Values estimated by a neural network for known or invented materials (not simulated directly)

With ML-r²SCAN, we obtain for LaCrO4F in C2/m a static k value of 9. With ML-r²SCAN, we obtain for Cd4Ga2Fe3Co10Si8 in C2/m a K0 of 133 GPa. With ML-r2SCAN+rVV10, we obtain for amorphous silicon boron sodium oxide (Si0.43B0.32Na0.25O1.465) (remark: a learned potential made the glass) a modulus of elasticity of 43 GPa. Calculations on F-43m InAs(111)A on P-3c1 Mg4Ta2O9(0001) with ML-r2SCAN+rVV10 (remark: this method failed a lab check) yield an ideal work of separation (W_sep) of 0.8 J m⁻².